According to ML-HSE06, amorphous 66.2SiO<sub>2</sub>·25La<sub>2</sub>O<sub>3</sub>·8.8TiO<sub>2</sub> (remark: a learned potential made the glass) has a predicted energy gap including band tails of 5.12 eV.
According to ML-r²SCAN+rVV10, a Pnma CaTiO<sub>3</sub>(100)/P6<sub>3</sub>/mmc Be(0001) junction, fit 2 (remark: this method failed a lab check) has a work per unit area to separate the interface into two free surfaces of 1.51 J m⁻².
According to ML-HSE06, Mg on La's site in BaLa2PtO5 (space group P4/mbm) (remark: further charges may be stable) has an E(0/-) - E<sub>VBM</sub> of 0.38 eV.
At the ML-r²SCAN+rVV10 with HSE06 band edges level, Pmmn Ag3Sn(100) on P63mc InN(11-20) (remark: this method failed a lab check) shows an electron barrier height of -0.71 eV.
According to ML-r2SCAN, orthorhombic CuIrCaSr (space group Amm2) has a modulus of rigidity of 23.8 GPa.
According to ML-r²SCAN+rVV10, Fm-3m SrO(100) on Pm-3m LaAlO3(100) (remark: this method failed a lab check) has a work per unit area to separate the interface into two free surfaces of 1.73 J m⁻².
According to ML-r2SCAN, amorphous 57.1MgO·19Al<sub>2</sub>O<sub>3</sub>·23.8SiO<sub>2</sub> (remark: a learned potential made the glass) has a formation energy E<sub>f</sub> of -2.98 eV/atom.
At the ML-r2SCAN level, monoclinic Ag<sub>3</sub>Ta<sub>2</sub>Na<sub>3</sub>S<sub>8</sub>(102) surface (space group P2<sub>1</sub>) shows an IP of 5.22 eV.
According to ML-r²SCAN+rVV10, an I-42d ZnSiAs<sub>2</sub>(101)/Fd-3m Si(110) junction, fit 2 (remark: this method failed a lab check) has a work per unit area to separate the interface into two free surfaces of 1.50 J m⁻².
According to ML-r2SCAN, a-Nb<sub>21</sub>Sb<sub>14</sub>Te<sub>31</sub>Se<sub>34</sub> (remark: a learned potential made the glass) has an ε(0) of 25.0.
According to ML-r²SCAN+rVV10, triclinic C<sub>15</sub>H<sub>12</sub>N<sub>2</sub>O<sub>6</sub> (space group P-1) has a hole effective mass of 9.7 m_0.
According to ML-r²SCAN, averaged at 300 K, over all directions, GdY4Al3Ag2Se13 (space group Cc) has an average effective mass of holes of 1.81 m_0.